Estimates for ideal, clean interfaces

With ML-r2SCAN+rVV10, we obtain for Au(111) grown on Mo3Si(100) an interface separation energy of 3 J/m2.
With ML-r2SCAN+rVV10, we obtain for HfIr3(111) grown on ThRh3(111) an interface separation energy of 5 J/m2.
With ML-r2SCAN+rVV10, we obtain for TmMg(100) grown on PdCu3(100) an interface separation energy of 3.6 J/m2.
With ML-r2SCAN+rVV10, we obtain for Y2C(0001) grown on NbO(100) an interface separation energy of 2.3 J/m2.